As4 Cd5 Rb2 [Cmcm, #63], (010) surface / ML-r²SCAN / E_surf 0.4 J/m²
Al2 Ni1 Rh1 [Fm-3m, #225], (110) surface / ML-RPBE / RPBE adsorption energy of H -0.2 eV
Hf1 Se1 Te1 [P3m1, #156] / ML-r2SCAN+rVV10 / Tr(κL)/3 of the isotopically pure material at 300 K (BTE, r2SCAN functional) 7 W/(m·K)
Co2 Fe3 Ga3 [R3m, #160] / ML-r²SCAN / intraband plasma frequency 5.1 eV